Surrogate-model predictions

* theta-Al2O3, P_O substitution paired with an extra, interstitial H atom: ML-predicted HSE06 complex binding energy, P_O(-1) + H_i(-1) → P_O–H_i(-2) -0.36 eV
* 3C-SiC, vacant C site paired with a Mn interstitial: ML-HSE06 binding energy (positive if they attract) (v_C(0) + Mn_i(0) → v_C–Mn_i(0)) 2.73 eV
* c-Si, nearest-neighbor pair of a nitrogen interstitial and an indium atom occupying a silicon site: surrogate HSE06 pair binding energy (In_Si(-1) + N_i(+1) → In_Si–N_i(0)) 1.09 eV